Machine-learning estimates, not calculations

When one O atom in an interstitial position and the Cr_i defect side by side in θ-Al2O3 is calculated with estimated HSE06 (remark: shallow levels aren't counted), the +2/+1 charge-state transition energy above the VBM is 1.78 eV.

When one Ga atom in place of a host Si atom as a nearest neighbour of Pd at a site normally held by C in 4H-SiC in P63mc is calculated with ML-HSE06 (remark: shallow levels aren't counted), the 0/-1 thermodynamic level (from VBM) is 2.01 eV.

We ran ML-HSE06 on substitutional Sb on the B sublattice beside substitutional Mg on the B sublattice in cubic BN (remark: shallow levels aren't counted) and found that its transition level below conduction band (+1/0) is 1.41 eV.

When the Zn_Zr-V_Hf complex in HfZrO4 in Pc (an ordered alloy) is calculated with ML-HSE06, the charge-conserving binding energy for Zn_Zr(-2) + v_Hf(0) → Zn_Zr–v_Hf(-2) is 0.79 eV.

We ran ML-predicted HSE06 on the O-on-N substitution immediately neighbouring interstitial Cu in wurtzite GaN and found that its charge-conserving binding energy for O_N(+1) + Cu_i(+1) → O_N–Cu_i(+2) is -0.47 eV.

We ran estimated HSE06 on the Li_Sn substitutional defect in the first coordination shell of C substituting for O in rutile SnO2 in P42/mnm and found that its binding energy (positive if they attract) (Fermi level at the valence band's top) is 4.68 eV.

We ran estimated HSE06 on a complex of substitutional Hf on the In site and a vanadium interstitial defect in cubic In2O3 and found that its association energy for Fermi level at the host's own trapped hole's level (positive = bound) is -1.07 eV.

When a complex of a Cu atom at an interstitial site and a Cu_i interstitial in c-Si is calculated with estimated HSE06, the binding energy of the neutral pair is 0.63 eV.

We ran estimated HSE06 on Ga at an Y site paired with an extra, interstitial Co atom in bixbyite Y2O3 (remark: shallow levels aren't counted) and found that its energy of the +2/+1 transition below the conduction band bottom is 3.17 eV.

We ran estimated HSE06 on a nearest-neighbor pair of manganese replacing a gallium atom and chlorine in place of one oxygen atom in β-Ga2O3 (remark: shallow levels aren't counted) and found that its transition level above valence band (+1/0) is 2.23 eV.

We ran estimated HSE06 on the W_Hf-K_i pair in m-HfO2 (remark: shallow levels aren't counted) and found that its +2/+1 level, VBM-referenced is 3.27 eV.

We ran ML-estimated r2SCAN on the interstitial Al atom carrying total charge 0 in GaAs in F-43m (zinc-blende) and found that its rate-limiting migration barrier is 1.21 eV.

When Na on Si's site next to interstitial O in α-quartz SiO2 in P3221 is calculated with ML-HSE06, the fixed-charge binding energy for Na_Si(-1) + O_i(0) → Na_Si–O_i(-1) is 2.96 eV.

When N in interstitial configuration in the -1 charge state in LiTaO3 in R3c (rhombohedral) is calculated with ML-estimated r2SCAN, the migration enthalpy is 0.97 eV.

When C on the N site paired with Mo in place of one Al atom in wurtzite AlN is calculated with estimated HSE06 (remark: shallow levels aren't counted), the (+1/0) level measured from the valence band maximum is 2.75 eV.

When Cd on Zn's site next to Ge on Zn's site in wurtzite ZnO is calculated with estimated HSE06, the Fermi-level-dependent binding energy at the conduction band's bottom is 0.15 eV.

We ran ML-HSE06 on the F_i-H_i pair in rock-salt MgO and found that its reaction energy gain for F_i(-1) + H_i(+1) → F_i–H_i(0) is 1.31 eV.

When a Ge_Zn substitution paired with a V_O vacancy in crystalline InGaZnO4, with Ga and Zn ordered in rows is calculated with estimated HSE06, the energy gain upon Ge_Zn(+2) + v_O(0) → Ge_Zn–v_O(+2) is 0.29 eV.

When one Y atom in place of a host Mo atom adjacent to La on the Mo sublattice in bulk 2H-MoS2 is calculated with estimated HSE06, the binding energy of the 0 complex is 1.03 eV.

When the Y_In-Na_i complex in In0.5Ga0.5As, with In and Ga in alternate (001) planes (the real alloy is mostly random) is calculated with surrogate HSE06, the energy gain upon Y_In(0) + Na_i(+1) → Y_In–Na_i(+1) is 0.04 eV.

When the Fe_Si-V_Si pair in NiSi2 in Fm-3m (fluorite-type) is calculated with surrogate r2SCAN, the activation energy for migration is 1.9 eV.

We ran estimated HSE06 on the 1NN complex of an extra Be atom between lattice sites with Cl substituting for O in hexagonal La2O3 (remark: shallow levels aren't counted) and found that its transition level above valence band (+1/0) is 4.9 eV.

We ran estimated HSE06 on Re interstitial [+1] in GaP in F-43m (zinc-blende) and found that its rate-limiting migration barrier is 1.31 eV.

When Zr migration by the interstitial mechanism in Si2N2O in Cmc21 (orthorhombic, charge +4) is calculated with ML-predicted HSE06, the activation energy for migration is 1.61 eV.